Calculated results with some random noise added

- m-hafnium oxide, In_Hf–Sc_Hf center: approximate HSE06 (remark: the host may rearrange around In_Hf–Sc_Hf(+1); the host may rearrange around In_Hf(+1); the host may rearrange around Sc_Hf(+1)) binding energy Eb for Fermi level at the host's own trapped hole's level (> 0 is attractive) 0.18 eV
- gallium nitride (space group #186), migration of the Cl interstitial, wurtzite, charge state -1: approximate r2SCAN energy barrier for migration within the (0 0 1) plane 1.04 eV
- sapphire (alumina), Hf_Al–Hf_Al center: approximate HSE06 binding energy Eb for (Hf_Al–Hf_Al)′′ from Hf_Al′ + Hf_Al′ (> 0 is attractive) 2.26 eV
- 4H-silicon carbide, Si_C–Fᵢ center: approximate HSE06 binding energy Eb for (Si_C–Fᵢ)′ from Si_C× + Fᵢ′ (> 0 is attractive) 0.15 eV
- wurtzite aluminum nitride, Ca_Al–Si_Al center: approximate HSE06 binding energy Eb for (Ca_Al–Si_Al)• from Ca_Al× + Si_Al• (> 0 is attractive) -0.36 eV